Approximate values: calculated results with some random noise added.

Result for Fm-3m GeTe(110) on I-42d CuInS2(101), approximate r²SCAN+rVV10 with HSE06 band edges level, valence offset (film less substrate): about 0.63 eV.
In this work, the electron barrier for Mg2Au on InP(001) (remark: this method failed its lab check) at the approximate r²SCAN with HSE06 band edges level is about 0.29 eV.
Property: top of the highest hop in which the guest moves; system: vacancy-mediated Zn diffusion on the Ir sublattice in fcc iridium; approximate r2SCAN meta-GGA value: 0.16 eV.
Approximate r²SCAN+rVV10 with HSE06 band edges predicts the valence offset (film less substrate) for PbSe(110) [Fm3̄m]/GeTe(112̄0) [R3m] to be -0.10 eV.
In the case of a vertical MgCl₂/MoS₂ heterostructure of monolayers (remark: this method failed a lab check: barrier for holes), the hole barrier from the lower sheet into the upper from approximate r²SCAN+rVV10 with HSE06 band edges is about 2.91 eV.
Next is H interstitial migration in β-gallia (q=+1), where approximate HSE06 hybrid DFT puts the migration barrier (along [0 1 0]) at 0.36 eV.
Going by approximate r2SCAN meta-GGA, the unrelaxed work of separation for a film of crystalline Pd₃Mo on a-Al₂O₃, interfacial oxygen 2 nm⁻² (remark: a learned potential made the glass) should be 2.17 J/m².
The table lists the approximate HSE06 hybrid DFT binding energy (positive if they attract) (between neutral defects) for Fe on Ga's site next to interstitial Li in beta-Ga2O3 (C2/m) as 1.2 eV.
The approximate r2SCAN meta-GGA number for the binding energy (positive if they attract) (Si_Zr(0) + Ta_Zr(+1) → Si_Zr–Ta_Zr(+1)) of the Si–Ta complex (SiZr–TaZr) in baddeleyite (zirconium oxide) is about 0.7 eV.
Turning to In for Si in plane 5 (site 1, with 2 Ge and 2 Si as neighbours) at a contact of amorphous Ni0.50(Si,Ge)0.50 on Si0.5Ge0.5, sample 3, the approximate r²SCAN (VASP, relaxed, k points: 4, spin orbit: False) segregation energy from the bulk amounts to -0.3 eV.
In this work, the electron barrier from the first layer into the second for the In₀.₂₅Ga₀.₇₅P₀.₁₈₇₅Sb₀.₈₁₂₅/In₀.₉₃₇₅Ga₀.₀₆₂₅P₀.₃₁₂₅Sb₀.₆₈₇₅ interface, (001) orientation, at the in-plane lattice constant of Al₀.₉₃₇₅Ga₀.₀₆₂₅Sb at the approximate HSE06+SOC level is -0.27 eV.
In this work, the metastable transition level below conduction band (-2/-3) for the N–vacancy complex (NO–VGa) in InGaZnO₄ (indium gallium zinc oxide) (P2/m, ordered arrangement of the alloy atoms) at the approximate HSE06 hybrid DFT level is 0.9 eV.
Next is B on Ge's site next to Si on Ge's site in diamond-cubic Ge (Fd-3m), where approximate r2SCAN meta-GGA puts the lowest energy found relative to the nearest pair (charge -1, 5.68 Å apart) at 0.0 eV.
The approximate r²SCAN+rVV10 with HSE06 band edges data give the electron barrier from the lower sheet into the upper for a vertical InSe/HfNI heterostructure of monolayers as about -0.18 eV.
Note that the approximate r2SCAN meta-GGA conduction band offset (Ge less Si) for the junction formed by a layer of Ge on (110)-oriented Si is about 0.1 eV.
This section concerns the Rh(110)/ML PbI₂ contact (remark: the sheet didn't stay whole), whose unrelaxed work of separation in approximate r²SCAN+rVV10 is 1.89 J/m².
Next is vacancy-mediated Au diffusion on the Ag sublattice in fcc elemental silver, where approximate r2SCAN meta-GGA puts the activation energy of diffusion at 1.56 eV.
For the Sr–Sr complex (SrLa–SrLa) in hexagonal lanthanum(III) oxide (P3̄m1) (remark: the host may rearrange around Sr_La–Sr_La(0)), approximate PBE0 gives the transition level above valence band (0/-2) as 1.54 eV.
